compound  symmetry  functional  m_pol (holes) [m_0]
radium magnesium vanadium oxide RaMgVO4  Cmcm, no. 63  ML-r2SCAN  10.9
calcium aluminum nitride CaAl2N2  R-3m, no. 166  ML-r2SCAN+rVV10 and r2SCAN  0.47
Ag2CdGeS4  I-42m, no. 121  ML-r2SCAN+rVV10 and r2SCAN  0.98
strontium vanadium nitride Sr2VN3  C2/c, no. 15  ML-r2SCAN  2.73
Zn2ScSbO6  R3, no. 146  ML-r2SCAN  9.5
Ca7Mg(O2)8  P1  ML-r2SCAN  9.4
lithium silver vanadium sulfide LiAg2VS4  Pmn21, no. 31  ML-r2SCAN+rVV10 and r2SCAN  1.07
Sr2ZnSiS5  P21/c  ML-r2SCAN  3.09
BeS (beryllium monosulfide)  R3m, no. 160  ML-r2SCAN  1.11
GeMo2O8  P2/c, no. 13  ML-r2SCAN  6.7
zinc beryllium oxide ZnBe3O4  R3m, no. 160  ML-r2SCAN  4.4
tungsten silicide W2Si3  Pbcn, no. 60  ML-r2SCAN  0.63
BaNa2GeSeS3  P1, no. 1  ML-r2SCAN+rVV10 and r2SCAN  2.39
aluminum lutetium tungsten oxide AlLuW2O8  P1, no. 1  ML-r2SCAN  9.0
InSbS  Cm  ML-r2SCAN+rVV10 and r2SCAN  0.59
neodymium aluminum sulfide Nd3AlS6  Pnnm, no. 58  ML-r2SCAN  1.44